Properties predicted by machine learning:

K7Ba5Cu7O12 (C2/m) by ML-r2SCAN+U (remark: without LO-TO splitting) -> highest phonon wavenumber at q = 0 (without LO–TO splitting) 681 1/cm